La4InAsO10 in P-3m1, No. 164
functional: ML-r²SCAN
isotopically pure average lattice thermal conductivity at 300 K (r2SCAN, BTE): 3 W/(m·K)

ordered Cd0.25Hg0.25Zn0.5Se in I-4, No. 82, temperature: 300
functional: ML-r²SCAN
isotopically pure average lattice thermal conductivity at 300 K (r2SCAN, BTE): 1.8 W/(m·K)

MgZrNi2Bi2 in I-42d, temperature: 300
functional: ML-r²SCAN
isotopically pure average lattice thermal conductivity at 300 K (r2SCAN, BTE): 7 W/(m·K)

CeSnO4 in I41/amd
functional: ML-r²SCAN
isotopically pure average lattice thermal conductivity at 300 K (r2SCAN, BTE): 7 W/(m·K)

BeAgP in F-43m, No. 216, at a temperature of 300 K
functional: ML-r²SCAN
lattice thermal conductivity κ_pure of isotopically pure material: 4 W/(m·K)

SrGe6O8 in Imm2, No. 44
functional: ML-r²SCAN
isotopically pure average lattice thermal conductivity at 300 K (r2SCAN, BTE): 2.6 W/(m·K)

Ba2TiCuF8 in Pbca, No. 61, at a temperature of 300 K
functional: ML-r2SCAN+rVV10
lattice thermal conductivity κ_pure of isotopically pure material: 1.1 W/(m·K)

CrSi2O5 in Pnma, No. 62, temperature: 300
functional: ML-r²SCAN
isotopically pure average lattice thermal conductivity at 300 K (r2SCAN, BTE): 4 W/(m·K)

NaCuThS3 in Cmcm, No. 63
functional: ML-r2SCAN+rVV10
isotopically pure average lattice thermal conductivity at 300 K (r2SCAN, BTE): 1.7 W/(m·K)

Mg8Te2Se3S2O in Pmn2_1, No. 31
functional: ML-r²SCAN
isotopically pure average lattice thermal conductivity at 300 K (r2SCAN, BTE): 6 W/(m·K)

Ag2SrSnS4 in I-4, No. 82, at a temperature of 300 K
functional: ML-r²SCAN
lattice thermal conductivity κ_pure of isotopically pure material: 0.4 W/(m·K)

SrNiCoF6 in P-31c, No. 163, at a temperature of 300 K
functional: ML-r2SCAN+U
lattice thermal conductivity κ_pure of isotopically pure material: 4 W/(m·K)